Estimated by a model fitted to DFT

With surrogate HSE06, we obtain for the Be_Hf-N_O complex in polar orthorhombic HfO2 (remark: shallow levels aren't counted) a transition level above valence band (0/-1) of 2.68 eV. With surrogate HSE06, we obtain for Re occupying one Al site directly beside the Be_Al substitutional defect in α-Al2O3 (remark: shallow levels aren't counted) a +1/0 level, VBM-referenced of 3.46 eV.